Properties predicted by machine learning (not calculations)

Calculations on palladium on the tin site (Pd_Sn) in Sn2O(CN2) (tin(II) oxide carbodiimide) [Pccn] with ML-r2SCAN with HSE06 band edges (remark: further charges may be stable) yield a (0/-) charge transition level above the VBM of 0.65 eV.
With ML-r²SCAN, we obtain for RbSc3Se3S2(0001) [R-3m] an ionization potential of 2.06 eV.
With ML-r²SCAN, we obtain for HfNbAg4 [Amm2] a predicted bandgap of 0.00 eV.
With ML-r2SCAN+U, we obtain for Rb2Fe2O(BO3)2 [P321] a hole eff. mass of 9.3 m_e.